the GaN (000-1)–Co₂B interface was studied in ML-r²SCAN with HSE06 band edges (remark: this method failed a lab check), where its electron barrier equals 0.62 eV.

Pd5B2 on Ge(001) was studied in ML-r²SCAN with HSE06 band edges (remark: this method failed a lab check), where its electron barrier equals 0.62 eV.

Within ML-r²SCAN with HSE06 band edges, the AlN (10-10)–C₄₉-TiSi₂ interface (remark: this method failed a lab check) is found to have an electron barrier of 2.31 eV.

Within ML-r²SCAN with HSE06 band edges, NbCrN on 4H-SiC(000-1) (remark: this method failed a lab check) is found to have an electron barrier of 1.49 eV.

Within ML-r²SCAN with HSE06 band edges, the ZnSe (110)–RhO₂ interface (remark: this method failed a lab check) is found to have an electron barrier of 1.96 eV.

Within ML-r²SCAN with HSE06 band edges, the InAlP₂ (001)–Rh₃Te₂ interface (remark: this method failed a lab check) is found to have an electron barrier of 1.29 eV.

Within ML-r²SCAN with HSE06 band edges, the InAlP₂ (001)–ZrB₁₂ interface (remark: this method failed a lab check) is found to have an electron barrier of 0.87 eV.

Within ML-r²SCAN with HSE06 band edges, the 3C-SiC (001)–TiCo₂Ga interface (remark: this method failed a lab check) is found to have an electron barrier of 0.43 eV.

Within ML-r²SCAN with HSE06 band edges, the CdSe (000-1)–IrO₂ interface (remark: this method failed a lab check) is found to have an electron barrier of 0.54 eV.

Within ML-r²SCAN with HSE06 band edges, the Si (001)–Mg₂Y interface, with interfacial Sc (remark: this method failed a lab check) is found to have an electron barrier of 0.15 eV.

Within ML-r²SCAN with HSE06 band edges, Co2P on GaN(0001) (remark: this method failed a lab check) is found to have an electron barrier of 0.91 eV.

Within ML-r²SCAN with HSE06 band edges, the CdSe (0001)–Rh₂Sn interface (remark: this method failed a lab check) is found to have an electron barrier of -0.04 eV.

Within ML-r²SCAN with HSE06 band edges, the AlGaAs₂ (001)–LuSi interface (remark: this method failed a lab check) is found to have an electron barrier of 0.65 eV.

NbH2 on Ga2AsP(001) was studied in ML-r²SCAN with HSE06 band edges (remark: this method failed a lab check), where its electron barrier equals 0.99 eV.

the AlGaAs₂ (110)–YH₂ interface was studied in ML-r²SCAN with HSE06 band edges (remark: this method failed a lab check), where its electron barrier equals 0.64 eV.

LaCu2 on 6H-SiC(000-1) was studied in ML-r²SCAN with HSE06 band edges (remark: this method failed a lab check), where its electron barrier equals 1.99 eV.

Within ML-r²SCAN with HSE06 band edges, the AlN (0001)–Ti₂Cu₃ interface (remark: this method failed a lab check) is found to have an electron barrier of 2.81 eV.

the 3C-SiC (110)–RuB₂ interface was studied in ML-r²SCAN with HSE06 band edges (remark: this method failed a lab check), where its electron barrier equals 0.65 eV.

the AlGaN₂ (10-10)–ZrW₂ interface was studied in ML-r²SCAN with HSE06 band edges (remark: this method failed a lab check), where its electron barrier equals 1.61 eV.

the BAs (001)–TiNi interface was studied in ML-r²SCAN with HSE06 band edges (remark: this method failed a lab check), where its electron barrier equals 1.07 eV.

Within ML-r²SCAN with HSE06 band edges, the GaN (0001)–GdB₂ interface (remark: this method failed a lab check; 4f levels left out) is found to have an electron barrier of 0.62 eV.

the AlN (0001)–VZn₃ interface was studied in ML-r²SCAN with HSE06 band edges (remark: this method failed a lab check), where its electron barrier equals 2.53 eV.

the H-terminated diamond (001)–Hf₂Ni interface was studied in ML-r²SCAN with HSE06 band edges (remark: this method failed a lab check), where its electron barrier equals 4.47 eV.

the AlGaN₂ (000-1)–Na interface was studied in ML-r²SCAN with HSE06 band edges (remark: this method failed a lab check), where its electron barrier equals 3.15 eV.